Calculated results with some random noise added

Task: estimate the approximate HSE06 result for the B_Si-P_Si pair in beta-Si3N4 (P63/m).
Answer: complex binding energy, B_Si(-1) + P_Si(-1) → B_Si–P_Si(-2) -0.19 eV

Q: What does approximate HSE06 give for F on N's site next to Fe on Ga's site in wurtzite GaN?
A: The transition level above valence band (+2/+1) is 1.31 eV.

Task: estimate the approximate HSE06 result for Zr occupying one Si site directly beside an extra O atom between lattice sites in α-quartz SiO2.
Answer: binding energy of the neutral pair 0.17 eV

Task: estimate the approximate HSE06 result for a Zr_Hf substitution beside Mg at a Hf site in o-HfO2 (Pca21).
Answer: ε(0/-2) above the valence band maximum 2.04 eV

Q: What does approximate HSE06 give for a complex of a single H interstitial and a vacancy left by a missing Sr atom at nearest-neighbour separation in tetragonal SrTiO3 (remark: sensitive to the host's soft mode; the perfect host can distort, which the reference lacks; the host may rearrange around v_Sr–H_i(+1))?
A: The +1/-1 thermodynamic level (from VBM) is 0.46 eV.

Task: estimate the approximate r2SCAN result for interstitial Cu carrying total charge +1 in bixbyite In2O3.
Answer: diffusion barrier (in all three dimensions) 0.2 eV

Task: estimate the approximate HSE06 result for the Sn-on-In substitution as a nearest neighbour of Sn substituting for In in crystalline InGaZnO4, with Ga and Zn ordered in rows.
Answer: binding energy for all-neutral constituents 0.05 eV

Q: What does approximate HSE06 give for H interstitial in the -1 charge state in Si2N2O (orthorhombic)?
A: The long-range migration barrier (along [0 1 0]) is 1.29 eV.

Q: What does approximate HSE06 give for Al migration by the vacancy mechanism in ZnO (P63mc) (wurtzite, on Zn's site, paired with a vacancy of Zn, charge -1)?
A: The migration barrier (within the (0 0 1) plane) is 2.18 eV.

Q: What does approximate HSE06 give for an Al atom occupying a Si site next to a vacancy on the O site in zircon, ZrSiO4?
A: The fixed-charge binding energy for Al_Si(-1) + v_O(-1) → Al_Si–v_O(-2) is -0.29 eV.

Q: What does approximate HSE06 give for Ge substituting for La paired with substitutional Zr on the La sublattice in hexagonal La2O3 (remark: Ge_La–Zr_La(0) has rearranged away from the named sites; the host may rearrange around Ge_La–Zr_La(0))?
A: The binding energy (positive if they attract) (Ge_La(-1) + Zr_La(+1) → Ge_La–Zr_La(0)) is 0.83 eV.

Task: estimate the approximate HSE06 result for a complex of a H_i interstitial and an extra, interstitial O atom in α-Al2O3 (R-3c) (remark: the host may rearrange around H_i–O_i(+3)).
Answer: transition level above valence band (+3/+2) 0.27 eV

Task: estimate the approximate HSE06 result for substitutional Ta on the Hf site directly beside La substituting for Hf in HfZrO4 (Pc) (an ordered alloy) (remark: the host may rearrange around La_Hf–Ta_Hf(+2); the host may rearrange around La_Hf(+1)).
Answer: binding energy associated with La_Hf(+1) + Ta_Hf(+1) → La_Hf–Ta_Hf(+2) 0 eV

Q: What does approximate HSE06 give for a vacant N site as a nearest neighbour of C at a site normally held by B in bulk hexagonal BN (remark: C_B–v_N can rearrange into a lower defect)?
A: The thermodynamic +1/0 level above the valence band is 2.57 eV.

Q: What does approximate HSE06 give for Mg at a Ga site beside substitutional Ga on the As sublattice in cubic GaAs?
A: The binding energy (positive if they attract) (Fermi level at the conduction band's bottom) is -0.8 eV.

Q: What does approximate r2SCAN give for the 0 state of O(i) in SiC (F-43m) (3C) (remark: r2SCAN's barrier changed by +0.33 eV from the smaller supercell to the larger, so it may not be converged in the cell's size)?
A: The rate-limiting migration barrier (in all three dimensions) is 2.4 eV.

Task: estimate the approximate HSE06 result for C in place of one O atom in rutile SnO2.
Answer: transition level above valence band (+2/-1) 2.68 eV

Q: What does approximate HSE06 give for a vacancy on the beryllium site in wurtzite BeO?
A: The 0/-1 level, VBM-referenced is 1.67 eV.

Q: What does approximate HSE06 give for a vacancy of O next to interstitial H in cubic Sc2O3 (remark: the atom fills the vacancy)?
A: The complex binding energy for total charge +1 is 2.93 eV.

Q: What does approximate r2SCAN give for the S_O–V_O complex in charge state +2 in bixbyite Y2O3?
A: The migration barrier (in all three dimensions) is 2.87 eV.

Task: estimate the approximate r2SCAN result for the Ti_Au-V_Au pair in Au (fcc).
Answer: migration energy (in all three dimensions) 1.2 eV

Task: estimate the approximate HSE06 result for the P_Se-V_W complex in bulk 2H-WSe2 (remark: P_Se–v_W(+1) can rearrange into a lower defect; P_Se–v_W(0) can rearrange into a lower defect; P_Se–v_W can rearrange into a lower defect).
Answer: thermodynamic +1/0 level above the valence band 0.18 eV

Task: estimate the approximate HSE06 result for Al on Ge's site next to N on Ge's site in diamond-cubic Ge.
Answer: binding energy (positive if they attract) (Al_Ge(-1) + N_Ge(-1) → Al_Ge–N_Ge(-2)) 1.07 eV

Q: What does approximate HSE06 give for a Ge_Al substitution paired with a vacancy on the Al site in wurtzite AlN (P63mc)?
A: The transition level above valence band (+2/+1) is 0.51 eV.

Q: What does approximate HSE06 give for the -1 state of Cl atom at an interstitial site in diamond (remark: The program warned of excitonic_instability at the lowest form or on the highest hop, so an electronic state may not be the lowest; At the highest saddle the closed shell isn't the lowest electronic state; If the spin changes on the way, to 2 unpaired electrons, the barrier in r2SCAN could be as low as 2.56 eV; If the spin changes on the way, to 2 unpaired electrons, the barrier in HSE06 could be as low as 2.89 eV)?
A: The diffusion barrier (in all three dimensions) is 3.34 eV.

Q: What does approximate r2SCAN give for Mo on the Zr site paired with a Zr vacancy in ZrN (Fm-3m) (rock-salt) (remark: The lowest form has the vacancy as far from the guest as the definition allows, so they may repel, and be kept together only by the definition)?
A: The migration enthalpy (in all three dimensions) is 3.92 eV.

Task: estimate the approximate HSE06 result for a P_Ge substitution paired with a vacant O site in quartz-type GeO2.
Answer: defect-pair binding energy for P_Ge(+1) + v_O(0) → P_Ge–v_O(+1) -0.99 eV

Q: What does approximate HSE06 give for Al at a Ga site paired with Si replacing a Ga atom in β-Ga2O3?
A: The binding energy with pair and constituents neutral is 0.14 eV.

Q: What does approximate HSE06 give for substitutional Se on the Si site next to one S atom in place of a host Si atom in silicon?
A: The binding energy associated with S_Si(0) + Se_Si(0) → S_Si–Se_Si(0) is 2.01 eV.

Task: estimate the approximate HSE06 result for Si in place of one Hf atom paired with Y on the Hf site in hafnon, HfSiO4.
Answer: energy of the 0/-1 transition below the conduction band bottom 6.17 eV

Task: estimate the approximate HSE06 result for the first-neighbour pair formed by substitutional Li on the Mg site and the H_i defect in MgO (Fm-3m).
Answer: binding energy (positive if they attract) (Fermi level at the conduction band's bottom) -0.3 eV

Task: estimate the approximate HSE06 result for the O_P-Si_Ga complex in zinc-blende GaP (F-43m).
Answer: +2/0 charge-state transition energy above the VBM 0.97 eV